Predictions of a model fitted to DFT for real and hypothetical materials (not simulated directly).

When TaNi$_{13}$Mo$_{6}$P$_{5}$ (space group P$\bar{3}$m1, #164) is calculated with ML-r²SCAN, the modulus of rigidity (G) is 115 GPa.